Task: estimate the ML-r2SCAN meta-GGA result for intermetallic Pd2ScIn4 in R-3m, rhombohedral.
Answer: absorption cross section per unit volume of a small sphere in water from 700 to 1350 nm 5.30 μm²/μm³

Q: What does ML-r2SCAN meta-GGA give for potassium sodium protactinium phosphide (KNa3Pa8P12) in Im-3m, cubic?
A: The absorption cross section per unit volume of a small sphere in water from 700 to 1350 nm is 5.31 μm²/μm³.

Q: What does ML-r2SCAN meta-GGA give for DyCoIr in Imma?
A: The absorption cross section per unit volume of a small sphere in water from 700 to 1350 nm is 3.76 μm²/μm³.

Task: estimate the ML-r2SCAN meta-GGA result for Ag5TeO4 in R3m, rhombohedral.
Answer: absorption cross section per unit volume of a small sphere in water from 700 to 1350 nm 12.8 μm²/μm³

Task: estimate the ML-r2SCAN meta-GGA result for intermetallic Mg8CoGa2 in C2/m, monoclinic.
Answer: absorption cross section per unit volume of a small sphere in water from 700 to 1350 nm 3.33 μm²/μm³

Task: estimate the ML-r2SCAN meta-GGA result for strontium indium silicide (Sr3In2Si4) in C2/m, monoclinic.
Answer: absorption cross section per unit volume of a small sphere in water from 700 to 1350 nm 3.68 μm²/μm³

Q: What does ML-r2SCAN meta-GGA give for terbium tungsten sulfide (TbW6S8) in R-3, rhombohedral?
A: The absorption cross section per unit volume of a small sphere in water from 700 to 1350 nm is 1.33 μm²/μm³.

Q: What does ML-r2SCAN meta-GGA give for Sc3Ga14Co in P1?
A: The absorption cross section per unit volume of a small sphere in water from 700 to 1350 nm is 2.86 μm²/μm³.